# Output of a DFT surrogate

formula	space group	case	functional	remark	result
GaAs0.4375P0.5625/AlP on In0.375Ga0.625As(001)	-	-	ML-HSE06+SOC	this method failed a lab check	electron barrier from the first layer into the second -0.34 eV
PbIn2Cl8	C2/m	-	ML-r²SCAN+rVV10	-	mean electron mass 0.84 m_e
HfMnSn	I4/mmm	(001) surface	ML-RPBE	-	adsorption energy of H by RPBE 0.29 eV
melt-quenched amorphous Si0.5Zr0.25Al0.25O1.875	-	-	ML-r²SCAN with HSE06's shift	a learned potential made the glass; this method failed a lab check	estimated Tauc gap 5.73 eV
film of PtIn2(111) (Fm-3m) on NbBO4(100) (I4_1/amd)	-	-	ML-r²SCAN+rVV10	this method failed a lab check	work of separation 0.67 J/m²
ReB2 in contact with BAs(001)	-	-	ML-DFT (r2SCAN)	-	interface energy 2.70 J/m²
SrNi4Ga2	P6_3/mmc	-	ML-DFT (r2SCAN)	-	mean linear thermal expansion at 300 K 13.1 ppm/K
Sr(111) on SrVO3(110) (cubic perovskite structure)	-	-	ML-r²SCAN+rVV10	this method failed a lab check	work of separation 1.83 J/m²
LaNiCuGa2	P4/nmm	(001) face	ML-RPBE	-	adsorption energy of CO by RPBE -1.25 eV
Nb3Ir in contact with N-terminated diamond(110)	-	-	ML-r²SCAN with HSE06 band edges	this method failed a lab check	electron barrier 2.66 eV
SnMnP2O6	P-1	-	ML-r²SCAN+U and HSE06	-	static permittivity 12.7
TiAlPPd8	R3	-	ML-DFT (r2SCAN)	-	plasma frequency 2.33 eV
Ti6Si8TeS	Imm2	(100) face	ML-DFT-PBEsol	-	work function 4.51 eV
La3Pd6Ga2	P1	(01-1) face	an ML model of the study of adsorption in HSE06+D4 (starting from r²SCAN's structures)	-	adsorption energy of O by HSE06+D4 -1.88 eV
Tl(0001) on a Mg-terminated KMgF3(001) (cubic perovskite structure) substrate	-	-	ML-r²SCAN+rVV10 with HSE06 band edges	-	electron barrier 4.08 eV
NiTe2 contact to ML WS2	-	-	ML-r²SCAN+rVV10 with HSE06 band edges	this method failed a lab check	electron barrier 0.84 eV
CsBiTe2	Fd-3m	-	ML-DFT (r2SCAN)	-	electronic permittivity by r2SCAN 10.9
Mg0.0625Zn0.9375S/Ga0.6875Al0.3125Sb heterojunction (substrate: GaSb(001))	-	-	ML-HSE06+SOC	this method failed a lab check	electron barrier from the first layer into the second 0.65 eV
crystalline W3Mo on amorphous ZrO2	-	-	ML-DFT (r2SCAN)	a learned potential made the glass; this method failed a lab check	effective work function 3.99 eV
In2HfO5	C2/c	-	ML-DFT (r2SCAN)	-	shear modulus 68 GPa
La6Y6PtRh5	C2/m	-	ML-r²SCAN+rVV10	-	estimated band gap 0.00 eV
Al0.375Ga0.625As0.375P0.625/AlP on InSb(001)	-	-	ML-HSE06+SOC	this method failed a lab check	electron barrier from the first layer into the second 0.03 eV
LiO2	Pnnm	-	ML-r²SCAN+rVV10	-	shear modulus 39.2 GPa
In0.625Al0.1875Ga0.1875As/Ga0.5In0.5As heterojunction (substrate: In0.75Al0.25As(001))	-	-	ML-HSE06+SOC	this method failed a lab check	electron barrier from the first layer into the second -0.14 eV